A fitted model's guesses for materials that may not exist:

formula, theory, valence offset (film less substrate) [eV]
"Ca₃BN₃ (110) [P4/mmm]/CdAs₂ (100) [I4₁22] stack, lattice match 2", ML-r²SCAN+rVV10 with HSE06 band edges, 0.29